Estimates, from a fitted model

Table. ML-estimated E_g^dir [electron volts].
SnS0.45Se0.55, 1.09
As3 Bi2 Cu9 H18 N3, 1.90
Si0.084Ge0.891Al0.015Ga0.01 (Fd-3m), 0.83
Er1 Pt4 S5 Se1 Tl1, 1.41
ruthenium silicide (RuSi2), 1.04
CaDyTlS3, 3.09
lanthanum bismuth sulfide (La1.2Bi0.8S3), 1.68
Ge1 In2 Pt2 S9, 2.29
ytterbium lanthanum oxide (YbLa2O4), 2.04
(ZrH3NH3)3Sb2I9, 1.99
In6 Sb1 Te10, 1.11
lanthanum tungsten chromium nitride (LaW0.2Cr0.8N3) (R3c), 1.73
silver cadmium sulfide (Ag2CdS2) (P21/c), 1.61
C2 Si1, 4.61
Cr0.6Mn0.45Mg0.15Fe0.6Co0.6Ni0.6O4, 1.92
GeS0.7Se0.3, 1.45